Q: What does ML-r2SCAN+rVV10 with HSE06 band edges give for the HfSi2(010)/CrSi2(10-10) interface (remark: this method failed a lab check)?
A: The Schottky barrier height for electrons is 1.08 eV.

Task: estimate the ML-r2SCAN+rVV10 result for the Pt(111)–LiYF4(101) interface (remark: this method failed a lab check).
Answer: W_sep 0.47 J/m²

Q: What does ML-r2SCAN meta-GGA give for tetragonal Be4ZnPo4Te (I-4, tetragonal)?
A: The elastic shear modulus is 31.6 GPa.

Q: What does ML-r2SCAN meta-GGA give for the amorphous SiO2/HfO2 interface modified by an oxide layer of 50 at.% W and 50 at.% Nb on a cation basis (remark: a learned potential made the glass; this method failed a lab check; the HfO2 is largely crystalline)?
A: The change in threshold voltage is -0.211 V.

Task: estimate the ML-r2SCAN+rVV10 with HSE06 band edges result for the Sr3Ti2O7(001)/CuInS2(110) interface.
Answer: valence-band offset (Sr3Ti2O7 minus CuInS2) -1.82 eV

Q: What does ML-r2SCAN+rVV10 give for the NiAl(110)–Pt2Si(101) interface (remark: this method failed a lab check)?
A: The W_sep is 2.87 J/m².

Task: estimate the ML-r2SCAN+rVV10 with HSE06 band edges result for Fm-3m Al(110) on Pnma YAlO3(001) (remark: this method failed a lab check).
Answer: Schottky barrier height for electrons 3.13 eV

Task: estimate the ML-r2SCAN+rVV10 result for CsAuCl3(112) grown on MgO(100) (remark: this method failed a lab check).
Answer: W_sep 0.31 J/m²

Task: estimate the ML-r2SCAN meta-GGA result for an orthorhombic ordered Mg0.3Zn0.7H2(110) slab (Cmmm, orthorhombic).
Answer: ionization potential (IP) 6.18 eV

Task: estimate the ML-r2SCAN meta-GGA result for YAg on top of diamond(100).
Answer: interfacial energy 2.66 J/m²

Q: What does ML-r2SCAN with HSE06's shift give for amorphous Ge28Sn13Se44S15 (remark: a learned potential made the glass; this method failed a lab check)?
A: The estimated E_Tauc is 1.31 eV.

Q: What does ML-r2SCAN+rVV10 give for monoclinic Sn(AsH3)(H5BAs)2 (P21/c, monoclinic)?
A: The hole eff. mass is 2.18 m_0.

Q: What does ML-r2SCAN+rVV10 give for Cmcm TlI(010) on P3221 SiO2(10-11), fit 2 (remark: this method failed a lab check)?
A: The W_sep is 1.10 J/m².

Q: What does ML-r2SCAN with HSE06 band edges give for TiNi2Ga on top of 6H-SiC(0001) (remark: this method failed a lab check)?
A: The Schottky barrier height for electrons is 0.80 eV.

Q: What does an ML model of a dielectric-dependent hybrid + SOC give for β-(AlxGa1−x)2O3 (x = 0.625)/β-(AlxGa1−x)2O3 (x = 0.75), strained to β-Al0.5In0.25Ga1.25O3 (010) (remark: this method failed a lab check)?
A: The valence-band offset (β-Al1.25Ga0.75O3 minus β-Al1.5Ga0.5O3) is 0.07 eV.

Q: What does ML-r2SCAN meta-GGA give for amorphous SiO2/HfO2 with an oxide layer of 50% Ag and 50% Be (remark: a learned potential made the glass; this method failed a lab check; the HfO2 is largely crystalline)?
A: The change in threshold voltage is -0.625 V.

Task: estimate the ML-r2SCAN+U result for orthorhombic PbGa2SeO8 (Cmmm, orthorhombic).
Answer: K_0 192 GPa

Task: estimate the ML-r2SCAN meta-GGA result for a hexagonal KInS2(10-12) slab (P63/mmc, hexagonal) (from the bulk band edges).
Answer: ionization potential (IP) 5.36 eV

Q: What does ML-r2SCAN+rVV10 give for PrOCl(001) grown on MoSe2(0001) (remark: this method failed a lab check)?
A: The W_sep is 0.26 J/m².

Task: estimate the ML-r2SCAN meta-GGA result for glassy tin zinc indium oxide (Sn0.46Zn0.41In0.13O1.525) (remark: a learned potential made the glass).
Answer: ε_s 14.8

Task: estimate the ML-r2SCAN+U result for SrCrP2O7 (P-1) (remark: without LO-TO splitting).
Answer: maximum zone-center phonon frequency (no LO-TO splitting) 1202 cm-1

Task: estimate the ML-r2SCAN meta-GGA result for glassy Ti0.67Ta0.24Si0.09Ox (remark: a learned potential made the glass).
Answer: ΔE_form -2.79 eV per atom

Task: estimate the ML-HSE06 hybrid DFT result for tetragonal Nd6LuP3O18 (I41/amd, tetragonal).
Answer: high-frequency dielectric constant ε_∞ 3.46

Q: What does ML-r2SCAN meta-GGA give for η-Nb3Ni2Si?
A: The intrinsic resistivity at 300 K is 263 μΩ·cm.

Task: estimate the ML model of a dielectric-dependent hybrid + SOC result for β-AlGaO3/β-AlInxGa1−xO3 (x = 0.25), strained to β-Al1.25Ga0.75O3 (001) (remark: this method failed a lab check).
Answer: valence-band offset (β-AlGaO3 minus β-AlIn0.25Ga0.75O3) -0.05 eV

Q: What does ML-r2SCAN meta-GGA give for tetragonal La2Rh5Ga2Sb (P4/mbm, tetragonal)?
A: The Drude plasma frequency is 3.26 eV.

Q: What does ML-GGA-PBEsol give for a tetragonal SrLu3In2Ge11(101) slab (P4/mmm, tetragonal)?
A: The surface energy γ is 0.77 J/m².

Q: What does ML-HSE06 hybrid DFT give for orthorhombic ordered Hf0.5Zr0.5O2 (Cmmm, orthorhombic)?
A: The high-frequency dielectric constant ε_∞ is 4.21.

Task: estimate the ML-r2SCAN meta-GGA result for a tetragonal Ni12Pt3Sc(001) slab (P4/mmm, tetragonal).
Answer: work function Φ 4.57 eV

Q: What does ML-r2SCAN meta-GGA give for C8H20N2O9 (C2/c) (at 300 K)?
A: The κ_L (isotopically pure) is 1.46 W m⁻¹ K⁻¹.

Q: What does ML-r2SCAN meta-GGA give for tetragonal Ca2Co4Sn3P (P4mm, tetragonal)?
A: The K_0 is 80 GPa.

Task: estimate the ML-r2SCAN meta-GGA result for orthorhombic Sr2Ca2WN4 (Pccn, orthorhombic).
Answer: formation enthalpy -1.02 eV per atom